{"compound": "Hf5TlB8Bi", "space_group": "P3m1", "system": "(10-12) surface", "method": "ML-DFT (r2SCAN)", "work function φ [eV]": 4.0}
{"compound": "Pa₃Zr₂N₅(112̄3) surface", "space_group": "R3̄m", "method": "ML-DFT (r2SCAN)", "work function φ [eV]": 2.6}
{"compound": "Ni₆Mg(101̄4) surface", "space_group": "R3̄m", "method": "ML-r²SCAN+rVV10", "work function φ [eV]": 4.4}
{"compound": "Y₆BeAg₄Te₂Se₅(201̄) surface", "space_group": "C2/m", "method": "ML-DFT (r2SCAN)", "work function φ [eV]": 3.5}
{"compound": "Rh₃CuFe₂(101̄2) surface", "space_group": "P3̄m1", "method": "ML-DFT (r2SCAN)", "work function φ [eV]": 4.8}
{"compound": "BaPtGe₃(100) surface", "space_group": "I4mm", "method": "ML-DFT (r2SCAN)", "work function φ [eV]": 3.6}
{"compound": "Ca₃Co₂Ga₂(210) surface", "space_group": "Pbcm", "method": "ML-DFT (r2SCAN)", "work function φ [eV]": 3.0}
{"compound": "Sc₅HfBe₅(001) surface", "space_group": "C2/m", "method": "ML-r²SCAN+rVV10", "work function φ [eV]": 3.2}
{"compound": "ZrSi6Ge6", "space_group": "Immm", "system": "(011) surface", "method": "ML-DFT (r2SCAN)", "work function φ [eV]": 4.7}
{"compound": "Mo₅GaAs₂(321) surface", "space_group": "I4/mcm", "method": "ML-DFT (r2SCAN)", "work function φ [eV]": 4.3}
{"compound": "MgTa₆Ir₇(32̄1̄2) surface", "space_group": "R3̄", "method": "ML-DFT (r2SCAN)", "work function φ [eV]": 4.6}
{"compound": "MgPdSn₃(001) surface", "space_group": "C2/m", "method": "ML-DFT (PBEsol)", "work function φ [eV]": 4.3}